# Surrogate-model predictions (not first-principles results)

[ML-vdW-DF-cx] Sc2Te3 (R-3m): E_form = -1.20 eV atom⁻¹
[ML-HSE06 + SOC] interface of In0.625Al0.0625Ga0.3125P with InP on GaAs(001) (remark: this method failed a lab check): conduction-band edge of InP above that of In0.625Al0.0625Ga0.3125P = -0.24 eV
[ML-DFT (r2SCAN)] B3 Ir2 Mn4 N2 (No. 164), (0001)-oriented surface: specific surface energy = 1.52 J/m2
[ML-hybrid DFT (HSE06)] calcium nitride fluoride (No. 227): ε_inf = 3.81
[ML-DFT (r2SCAN)] Au3 Cu1 Ga2 (No. 59): E_form = -0.12 eV atom⁻¹
[ML-DFT (r2SCAN)] Cu9 Ni1 Pt1 Rh1 (No. 123): estimated band gap = 0.00 eV
[ML-DFT (r2SCAN)] Cr1 Dy3 O6 (No. 148): E_form = -3.55 eV atom⁻¹
[ML-r2SCAN with hybrid band edges] amorphous V0.5Tm0.5O1.71N0.19 on 4H-SiC (remark: a learned potential made the glass; this method failed a lab check; 4f levels left out): conduction band offset (V0.5Tm0.5O1.71N0.19 minus 4H-SiC) = -0.33 eV